Machine-learning estimates, not calculations

ML-r2SCAN predicts that the -4 state of Sr on Si moving with a neighbouring V_Si in SiC (P63mc) (4H) has a long-range migration barrier of 3.7 eV.